Within ML-r2SCAN, La₃Pt₄Zn₇ (C2/m) is found to have an imaginary dielectric function ε2 (interband only) at 5 eV of 6.92. LiTl₃U₂Te₆ (C2/m) was studied in ML-r²SCAN+rVV10, where its cohesive energy (E_coh) equals 3.78 eV/atom. Within ML-r²SCAN+rVV10, In(101) on WO2(100) (tugarinovite structure) (remark: this method failed a lab check) is found to have a work of adhesion (lesser of the work of separation and twice the metal surface energy) of 0.96 J m⁻². the Ba₂NF(101̄4)/GeSe(100) heterojunction was studied in ML-r²SCAN+rVV10 with HSE06 band edges, where its band offset CBM(Ba₂NF) − CBM(GeSe) equals 0.51 eV. HfNiPd (I4mm) was studied in ML-r2SCAN, where its figure of merit ρ0λ equals 11.5 ×10⁻¹⁶ Ω m². MnPd₄Pt (Cmmm) was studied in ML-r2SCAN, where its imaginary dielectric function ε2 (interband only) at 3 eV equals 12.3. Within ML-r2SCAN, KMgO₂ (R3̄m) is found to have a hydrostatic pressure coefficient of the energy gap of 14 meV/GPa. Pb₂(ClF₂)(PF₆)F₂ (P1̄) was studied in ML-r²SCAN+rVV10, where its predicted min. direct gap equals 4.39 eV. HgLuAs2O7 (C2) was studied in ML-r2SCAN, where its predicted min. direct gap equals 1.92 eV. a (311)-oriented AcCO surface (C2/m) (from the bulk band edges) was studied in ML-HSE06, where its E_vac − E_CBM equals 1.59 eV. Within ML-r2SCAN, Ba₂Zr₃GaAs₃Au₆ (P1) is found to have a figure of merit ρ0λ of 44.3 ×10⁻¹⁶ Ω m². Within ML-r2SCAN, Zn₅Si₃Ge₂O₁₅ (C2/c) is found to have an effective LO phonon energy ħω_LO of 65.1 meV.